Machine-learning estimates, not calculations

Compound & Theory & Remark & Work of separation [J/m^2] \\
\hline
Ti (10-10) on a Nb$_2$B$_3$ (010) substrate & ML-estimated r²SCAN+rVV10 & - & 4.5 \\
Pm-3n Mo3Ge(111) on Pnma PdGe(011) & ML-estimated r²SCAN+rVV10 & - & 3.57 \\
Cs$_2$O (0001) on a tetragonal HfO$_2$ (001) substrate & ML-estimated r²SCAN+rVV10 & - & 0.45 \\
CuAu$_3$ (100) on a hexagonal NbN (10-11) substrate & ML-estimated r²SCAN+rVV10 & - & 3.33 \\
Sc(0001) on NaF(110) (rock salt structure) & ML-estimated r²SCAN+rVV10 & this method failed a lab check: a work of adhesion's change between two substrates & 0.99 \\
P21/c Pd7Se2(10-1) on Fm-3m AgCl(100) & ML-estimated r²SCAN+rVV10 & this method failed a lab check: work of separation & 1.25 \\
MoP (10-10) on a MgAu (111) substrate & ML-estimated r²SCAN+rVV10 & - & 1.84 \\
LaH$_2$ (110) on a Ni (100) substrate & ML-estimated r²SCAN+rVV10 & - & 2.14 \\
SrSn (010) on a BeF$_2$ (10-10) substrate & ML-estimated r²SCAN+rVV10 & this method failed a lab check: work of separation & 1.09 \\
cubic GeTe (110) on a MgH$_2$ (110) substrate & ML-estimated r²SCAN+rVV10 & - & 0.38 \\
RbDyO$_2$ (10-14) on a ScTaO$_4$ (110) substrate & ML-estimated r²SCAN+rVV10 & - & 1.21 \\
I4/mcm Nb5Ge3(110) on P42/nmc HfO2(100) & ML-estimated r²SCAN+rVV10 & this method failed a lab check: work of separation & 2.2 \\
AlP (110) on a Li$_2$AgSb (110) substrate & ML-estimated r²SCAN+rVV10 & - & 0.8 \\
Im-3m Li(100) on P63/mmc NbSe2(0001) & ML-estimated r²SCAN+rVV10 & - & 2.19 \\
Ni$_2$B (101) on a NiB (110) substrate & ML-estimated r²SCAN+rVV10 & - & 4.17 \\
TbMg (110) on a Ca$_3$GeO (121) substrate & ML-estimated r²SCAN+rVV10 & this method failed a lab check: work of separation & 1.04 \\
Au (100) on a RuSe$_2$ (100) substrate & ML-estimated r²SCAN+rVV10 & this method failed a lab check: work of separation & 1.54 \\
LaPb$_3$ (100) on a Ti$_3$Ge (110) substrate & ML-estimated r²SCAN+rVV10 & - & 1.97 \\
Ba$_2$PbO$_4$ (112) on a LaSeF (0001) substrate & ML-estimated r²SCAN+rVV10 & - & 1.67 \\
HfIr$_3$ (100) on an AlGaAs$_2$ (112) [zincblende (110)] substrate & ML-estimated r²SCAN+rVV10 & this method failed a lab check: work of separation & 3.71 \\
LuS (100) on a NaCl (110) substrate & ML-estimated r²SCAN+rVV10 & this method failed a lab check: work of separation & 0.52 \\
PtCoO$_2$ (0001) on a MgPd (111) substrate & ML-estimated r²SCAN+rVV10 & - & 4.23 \\
V$_3$B$_2$ (110) on a LaSF (101) substrate & ML-estimated r²SCAN+rVV10 & this method failed a lab check: work of separation & 2.09 \\
Ta$_2$B (001) on a Ca (100) substrate & ML-estimated r²SCAN+rVV10 & - & 2.41 \\